LaAgGeS3 (Cmcm) was studied in ML-r²SCAN, where its average electron effective mass equals 0.60 m0.
K3Ba2Sr4O6F3 (P21) was studied in ML-r²SCAN, where its average electron effective mass equals 0.51 m0.
TaAgRb2Te4 (Fddd) was studied in ML-r2SCAN+rVV10, where its average electron effective mass equals 1.50 m0.
Ba2DyAsO6 (C2/c) was studied in ML-r²SCAN, where its average electron effective mass equals 0.51 m0.